Surrogate-model predictions

Calculations on P4132 Nb3Al2C(110) on P63/mcm Zr5Ge3(10-10) with ML-estimated r²SCAN+rVV10 yield an ideal work of separation of 3.73 J/m^2.